{"compound": "FeCrNiSe₄", "space_group": "Imma, orthorhombic", "method": "ML-r2SCAN meta-GGA", "Debye temperature [K]": 291}
{"compound": "Sb₂Te₂S", "space_group": "R3̄m, rhombohedral", "method": "ML-r2SCAN+rVV10", "effective mass of electrons in the (001) plane [mₑ]": 0.10}
{"compound": "Nb3MoGa4", "space_group": "Pm", "method": "ML-r2SCAN meta-GGA", "mean imaginary dielectric constant ε₂ due to interband transitions at wavelengths of 800 to 2500 nm": 38}
{"compound": "YNiCu", "space_group": "Imma, orthorhombic", "method": "ML-r2SCAN meta-GGA", "ratio of bulk modulus to shear modulus": 2.9}
{"compound": "NdNi2Bi2", "space_group": "I4/mmm", "method": "ML-r2SCAN meta-GGA", "plasmonic quality factor −ε_1/ε_2 at 633 nm": 0.1}
{"compound": "Ti3W(PO4)6", "space_group": "R3", "system": "at 300 K", "method": "ML-r2SCAN meta-GGA", "coherence contribution to lattice thermal conductivity in percent": 50}
{"compound": "CsPb₃Sc", "space_group": "I4mm, tetragonal", "method": "ML-r2SCAN+rVV10", "density [g/cm^3]": 7.6}
{"compound": "Ag₂ZnSnSeS₃", "space_group": "P1, triclinic", "system": "(111̄) face, from the bulk band edges", "method": "ML-HSE06 hybrid DFT", "electron affinity χ [eV]": 4.9}